# A fitted model's guesses for known or invented materials (not first-principles results)

ML-r2SCAN run on (1 0 1) In1 Ir2 Mg1 Si1 surface (space group #129) finished: surface energy = 1.4 J/m²
ML-DD-RSH-CAM run on Cd2 O1 Se1 (space group #122), Li_i (remark: further charges may be stable) finished: transition level above valence band (+1/0) = 1.1 eV